Output of a DFT surrogate for possibly hypothetical materials (not simulated directly).

According to ML-r²SCAN+rVV10 with HSE06 band edges, Pt3Sn(111) in contact with alumina(01−12) (corundum structure) has an electron barrier of 4.6 eV.